# Surrogate-model predictions for possibly hypothetical materials (not first-principles results)

Calculations on P6_3/mmc InGaO3(10-10)/Pmc2_1 ScAlN2(010) [wurtzite (10-10)] with ML-r²SCAN+rVV10 (remark: this method failed a lab check) yield a work of separation per unit area of 2.1 J/m2. With ML-r²SCAN+rVV10, we obtain for F-43m SiGe(110)/Pa-3 MgTe2(100) (remark: this method failed a lab check) a work of separation per unit area of 0.9 J/m2. With ML-r²SCAN+rVV10, we obtain for P63/mmc Hf(10-11) on P21/c NbOAs(100) (remark: this method failed a lab check) a work of separation per unit area of 3.4 J/m2. Calculations on Pm-3m HfIr3(100)/P6_3/mmc InGaO3(11-20) with ML-r²SCAN+rVV10 (remark: this method failed a lab check) yield a work of separation per unit area of 2.8 J/m2. Calculations on Pm-3m TiTc(100)/Pmmn Ag3Sn(100) with ML-r²SCAN+rVV10 (remark: this method failed a lab check) yield a work of separation per unit area of 3.3 J/m2. With ML-r²SCAN+rVV10, we obtain for R-3c InBO3(10-11)/P4mm BaTiO3(110), fit 2 (remark: this method failed a lab check) a work of separation per unit area of 1.5 J/m2. With ML-r²SCAN+rVV10, we obtain for P63mc Ru7B3(0001) on Fm-3m LaTe(100) (remark: this method failed a lab check) a work of separation per unit area of 2.8 J/m2. With ML-r²SCAN+rVV10, we obtain for Fmmm Rb2P3(001) on Pc Ag2ZnSiS4(010) (remark: this method failed a lab check) a work of separation per unit area of 0.3 J/m2. Calculations on P63mc InN(11-20) on Pnma Sb2Se3(100) with ML-r²SCAN+rVV10 (remark: this method failed a lab check) yield a work of separation per unit area of 0.7 J/m2. With ML-r²SCAN+rVV10, we obtain for F-43m YNiBi(110) on Pna21 MgGeN2(100) (remark: this method failed a lab check) a work of separation per unit area of 1.8 J/m2. Calculations on Pm-3m Cu3Au(100)/F-43m ZnS(110), fit 4 with ML-r²SCAN+rVV10 (remark: this method failed a lab check) yield a work of separation per unit area of 1.4 J/m2. With ML-r²SCAN+rVV10, we obtain for Fm-3m Na2O(111)/P4_12_12 TeO2(110) (remark: this method failed a lab check) a work of separation per unit area of 1.0 J/m2. Calculations on C2/m MgV2O6(001)/Pm-3m BaSnO3(110) with ML-r²SCAN+rVV10 (remark: this method failed a lab check) yield a work of separation per unit area of 1.2 J/m2. Calculations on I4/mmm SrGa4(103)/C2/c Ta2O5(100) with ML-r²SCAN+rVV10 (remark: this method failed a lab check) yield a work of separation per unit area of 0.8 J/m2. Calculations on Pm-3m SrTiO3(100)/I-4 BAsO4(100) with ML-r²SCAN+rVV10 (remark: this method failed a lab check) yield a work of separation per unit area of 0.5 J/m2. Calculations on Pm-3m SmRh(110)/Fdd2 TiP2S6(100) with ML-r²SCAN+rVV10 (remark: this method failed a lab check) yield a work of separation per unit area of 1.9 J/m2. With ML-r²SCAN+rVV10, we obtain for P63/mmc NbSe2(0001) on Pnma AlO2H(100) (remark: this method failed a lab check) a work of separation per unit area of 0.3 J/m2. With ML-r²SCAN+rVV10, we obtain for Fm-3m Cu(110)/I-42d CuGaSe2(110) (remark: this method failed a lab check) a work of separation per unit area of 1.6 J/m2. With ML-r²SCAN+rVV10, we obtain for Pbca HfO2(010)/P2_12_12_1 BaSiO3(001) (remark: this method failed a lab check) a work of separation per unit area of 1.4 J/m2. Calculations on P4_2/mnm MgF2(100)/P3_121 AlPO4(0001) with ML-r²SCAN+rVV10 (remark: this method failed a lab check) yield a work of separation per unit area of 1.4 J/m2. Calculations on I4/mmm ZrH2(101)/I-4 Cu2ZnSnS4(100) with ML-r²SCAN+rVV10 (remark: this method failed a lab check) yield a work of separation per unit area of 1.5 J/m2. Calculations on Im-3m Ta(110)/P-4m2 InGaP2(100) [zincblende (110)] with ML-r²SCAN+rVV10 (remark: this method failed a lab check) yield a work of separation per unit area of 3.1 J/m2. With ML-r²SCAN+rVV10, we obtain for P6/mmm NdGa2(0001) on Pbam PbZrO3(100) (remark: this method failed a lab check) a work of separation per unit area of 1.8 J/m2. Calculations on Pm-3m LaSn3(110)/Pmc2_1 ScAlN2(110) [wurtzite (10-10)] with ML-r²SCAN+rVV10 (remark: this method failed a lab check) yield a work of separation per unit area of 1.4 J/m2.